Estimates, from a fitted model

For each compound: ML-estimated modulus of elasticity [gigapascals]; ML-estimated modulus of rigidity [GPa]; ML-estimated thermal conductivity [W/(m K)]; ML-estimated melting point [K]
S0.8FeO0.2F, 79 31 3.12 1065
Nb0.2V0.8C, 470 210 33.3 3108
HfNiSb, 160 59 11.0 1785
La2S0.15O2.85, 130 47 2.95 2303
Ta0.9Fe0.1, 210 77 20.0 2466
K3ErV2S8, 28 11 1.10 1138
Ti0.9Ge0.91Pd0.1, 210 80 5.1 1717
BaNi1.6745Pd0.2955As2, 75 29 13.5 1385
Ta0.378Hf0.162Fe0.3Ge0.16, 260 100 5.8 2094
LaGa4, 100 38 24.1 1187
F, 9 3.5 2.33 78.0
ReSbIr, 220 80 10.6 1901
SiPt3N2, 170 66 16.8 1373
Yb2Er2Tm2Si6O21, 190 68 4.06 2164
Er4Al13PdAu2, 150 58 22.8 1468
ZnZrNi2Sb2, 130 49 3.04 1375